Surrogate-model predictions

estimated r2SCAN+rVV10 run on LaNi2(111) on top of ErMg(100) finished: ideal work of separation (W_sep) = 2.37 J m-2
estimated r2SCAN+rVV10 run on zirconium trialuminide (001) on top of V3B4(001) finished: ideal work of separation (W_sep) = 4.11 J m-2
estimated r2SCAN+rVV10 run on I4/mcm CsN3(110) on P42/mnm TiO2(100) finished: ideal work of separation (W_sep) = 0.14 J m-2
estimated r2SCAN+rVV10 run on Ta2Ni(211) on top of calcium(111) finished: ideal work of separation (W_sep) = 2.36 J m-2
estimated r2SCAN+rVV10 run on PaAs2(001) on top of dinickel boride (110) finished: ideal work of separation (W_sep) = 3.06 J m-2
estimated r2SCAN+rVV10 run on Pmmn Cu3Sn(021) on Fm-3m Fe3Al(110) finished: ideal work of separation (W_sep) = 3.23 J m-2
estimated r2SCAN+rVV10 run on NbRuSb(110) on top of indium phosphide (110) finished: ideal work of separation (W_sep) = 2.21 J m-2
estimated r2SCAN+rVV10 run on P4/mbm Hf3Ge2(100) on P4/nmm ZrSiSe(001) finished: ideal work of separation (W_sep) = 1.75 J m-2